Surrogate-model predictions

At the ML-estimated r2SCAN+rVV10 level, face-centered cubic Au(110) deposited on 3C-Ag(111) shows a work of separation of 2.26 J/m².

At the ML-estimated r2SCAN+rVV10 level, P63/mmc Ru(0001) on P21/c La2SiO5(010) (remark: this method failed a lab check: work of separation) shows a work of separation of 1.03 J/m².

At the ML-estimated r2SCAN+rVV10 level, tetragonal Zr3Si(110) deposited on orthorhombic Pd2B(101) shows a work of separation of 4.26 J/m².

According to ML-estimated r2SCAN+rVV10, hexagonal Mg(0001) deposited on orthorhombic CaSnO3(100) (remark: this method failed a lab check: work of separation) has a work of separation of 2.37 J/m².

At the ML-estimated r2SCAN+rVV10 level, α-Ti2Se(110) deposited on orthorhombic AuSn4(110) shows a work of separation of 2.59 J/m².

According to ML-estimated r2SCAN+rVV10, face-centered cubic Al(100) deposited on B2 NdHg(111) has a work of separation of 2.03 J/m².

According to ML-estimated r2SCAN+rVV10, CaF2-type NiSi2(111) deposited on trigonal Ge2Sb2Te5(0001) (remark: this method failed a lab check: work of separation) has a work of separation of 0.48 J/m².

According to ML-estimated r2SCAN+rVV10, Pm-3m TiRu(100) on C2/m Nb2Se(100) has a work of separation of 3.17 J/m².

At the ML-estimated r2SCAN+rVV10 level, orthorhombic Hf3AlN(001) deposited on cubic SrPd2(100) shows a work of separation of 3.03 J/m².

According to ML-estimated r2SCAN+rVV10, tetragonal PbTiO3(100) deposited on cubic CdF2(110) has a work of separation of 1.44 J/m².

According to ML-estimated r2SCAN+rVV10, tetragonal Zr5Te4(110) deposited on orthorhombic ZrPtGe(100) has a work of separation of 2.24 J/m².

According to ML-estimated r2SCAN+rVV10, Pm-3m NbRh3(111) on R-3c GaF3(0001) (remark: this method failed a lab check: work of separation) has a work of separation of 2.03 J/m².

According to ML-estimated r2SCAN+rVV10, L12 PaIr3(110) deposited on cubic ScPt3(111) has a work of separation of 4.3 J/m².

According to ML-estimated r2SCAN+rVV10, Pa-3 SrN2O6(100) on I4/mmm CaO2(001) has a work of separation of 0.35 J/m².

At the ML-estimated r2SCAN+rVV10 level, orthorhombic TiGe2(010) deposited on monoclinic Cu6Sn5(110) shows a work of separation of 1.83 J/m².

According to ML-estimated r2SCAN+rVV10, P6/mmm TaB2(10-11) on Cmcm Pd3S(001) has a work of separation of 2.85 J/m².

According to ML-estimated r2SCAN+rVV10, P4132 Mo3Al2C(100) on Fmmm Cs2P3(001) (remark: this method failed a lab check: work of separation) has a work of separation of 0.57 J/m².

According to ML-estimated r2SCAN+rVV10, cubic Co2MnGa(110) deposited on L12 ThRh3(110) has a work of separation of 4.48 J/m².

According to ML-estimated r2SCAN+rVV10, hexagonal WC(11-20) deposited on cubic HfRu(100) has a work of separation of 4.67 J/m².

At the ML-estimated r2SCAN+rVV10 level, Fm-3m Pt(100) on I-42m Ag2BaGeS4(110) (remark: this method failed a lab check: work of separation) shows a work of separation of 1.86 J/m².

According to ML-estimated r2SCAN+rVV10, hexagonal NbN(10-12) deposited on monoclinic HfO2(11-1) (remark: this method failed a lab check: work of separation) has a work of separation of 2.45 J/m².

According to ML-estimated r2SCAN+rVV10, Pm-3m NbIr3(110) on Cmcm Pd3Te2(010) has a work of separation of 3.62 J/m².

According to ML-estimated r2SCAN+rVV10, AlB2-type YbSi2(10-11) deposited on orthorhombic PrScO3(100) (remark: this method failed a lab check: work of separation) has a work of separation of 1.44 J/m².

At the ML-estimated r2SCAN+rVV10 level, B2 NdHg(110) deposited on monoclinic Cu2GeS3(010) (remark: this method failed a lab check: work of separation) shows a work of separation of 1.92 J/m².

At the ML-estimated r2SCAN+rVV10 level, trigonal Ti3O(10-10) deposited on K2NiF4-type Ba2ZrS4(001) (remark: this method failed a lab check: work of separation) shows a work of separation of 1.78 J/m².

According to ML-estimated r2SCAN+rVV10, P63/mmc Tc(10-10) on P63/mmc Cr2AlC(10-10) has a work of separation of 3.6 J/m².

According to ML-estimated r2SCAN+rVV10, rhombohedral B6P(10-11) deposited on orthorhombic Ag2SeO4(011) has a work of separation of 2.28 J/m².

At the ML-estimated r2SCAN+rVV10 level, Fd-3m LaPt2(111) on Pnma YFeO3(110) (remark: this method failed a lab check: work of separation) shows a work of separation of 2.73 J/m².

According to ML-estimated r2SCAN+rVV10, P21212 Pd7Se4(010) on I4/mcm Nb5Si3(100) has a work of separation of 3.75 J/m².

At the ML-estimated r2SCAN+rVV10 level, a film of CoAl(110) on MgTiO3(10−14) (remark: this method failed a lab check: a work of adhesion's change between two substrates) shows a work of separation of 1.3 J/m².

At the ML-estimated r2SCAN+rVV10 level, Pm-3m Ni3Ge(111) on Fm-3m CaF2(111) (remark: this method failed a lab check: work of separation) shows a work of separation of 0.43 J/m².

At the ML-estimated r2SCAN+rVV10 level, a film of Ce(111) on MgB-terminated MgB2(10−14) (remark: this method has passed no lab check, and failed one on pairs that react) shows a work of separation of 2.92 J/m².